Estimates for ideal, clean interfaces

At the ML-estimated r²SCAN+rVV10 level, a film of hexagonal NbB2(0001) on TiSi2(010) (Fddd) shows an ideal work of separation of 4.25 J/m2.

At the ML-estimated r²SCAN+rVV10 level, a film of cubic Ca(110) on tetragonal Cr5B3(001) shows an ideal work of separation of 2.64 J/m2.